Estimated by a model fitted to DFT

When F-43m GaP(110) on Fdd2 Sr3P4(010) is calculated with ML-predicted r2SCAN+rVV10, the work of separation is 0.94 J/m². We ran ML-predicted r2SCAN+rVV10 on P21/m MoTe2(001) on Fm-3m Mg2Sn(110) (remark: this method failed a lab check: work of separation) and found that its work of separation is 0.41 J/m². We ran ML-predicted r2SCAN+rVV10 on cubic HoMg(100) on tetragonal PdHg(111) and found that its work of separation is 3.36 J/m². When monoclinic Ni3Sn4(100) on cubic ThO2(111) is calculated with ML-predicted r2SCAN+rVV10 (remark: this method failed a lab check: work of separation), the work of separation is 1.26 J/m².